Learned estimates of DFT results for real and hypothetical materials (not simulated directly).

indium(III) chloride in R-3c
functional: ML-r²SCAN
universal anisotropy factor AU: 1.11

TiGaPtAu in I-4m2
functional: ML-r²SCAN
universal anisotropy factor AU: 2.55

Hf2PdPtCu2In2 in P-4m2
functional: ML-r²SCAN
universal anisotropy factor AU: 3.4

Sm16TlCu7Ir8O48 in P-1
functional: ML-r²SCAN
universal anisotropy factor AU: 0.45

Sc3SnTe in P-4m2
functional: ML-r²SCAN
universal anisotropy factor AU: 0.40

Be2InSb2 in P-3m1
functional: ML-r²SCAN
universal anisotropy factor AU: 1.42

La2HfPt3Sb4 in P-4m2
functional: ML-r²SCAN
universal anisotropy factor AU: 0.38

Ba13Ni8Si6As22 in I-42m
functional: ML-r²SCAN+rVV10
universal anisotropy factor AU: 0.231

Ba9S3Te2 in P-3m1
functional: ML-r²SCAN
universal anisotropy factor AU: 1.43

TaLaFe in Imma
functional: ML-r²SCAN
universal anisotropy factor AU: 1.08

Nb5Ti in Cmmm
functional: ML-r²SCAN
universal anisotropy factor AU: 1.06

Cs3In2Br7 in I4/mmm
functional: ML-r²SCAN
universal anisotropy factor AU: 1.03

Pt2InGa in P-6m2
functional: ML-r²SCAN
universal anisotropy factor AU: 1.08

Co6PdPt in C2/m
functional: ML-r²SCAN
universal anisotropy factor AU: 1.81

Y2FeCo4B4 in Fmmm
functional: ML-r²SCAN
universal anisotropy factor AU: 0.170

Hg2Cu3 in Cc
functional: ML-r²SCAN
universal anisotropy factor AU: 0.88

Ca14Mg2Zn22Pt7 in C2/m
functional: ML-r²SCAN
universal anisotropy factor AU: 0.55

GdNi2As2 in I4/mmm
functional: ML-r²SCAN
universal anisotropy factor AU: 0.44

BaNi4B4 in P42/n
functional: ML-r²SCAN
universal anisotropy factor AU: 0.64

Zr2Cr3Ni2P4 in Cmmm
functional: ML-r²SCAN
universal anisotropy factor AU: 0.143

ScZrHfAg in F-43m
functional: ML-r²SCAN
universal anisotropy factor AU: 0.40

RbIn(CO3)F in P212121
functional: ML-r²SCAN
universal anisotropy factor AU: 0.53

Ca(SeH)I in P63mc
functional: ML-r²SCAN+rVV10
universal anisotropy factor AU: 0.68

Tb4IrIn in F-43m
functional: ML-r²SCAN
universal anisotropy factor AU: 0.033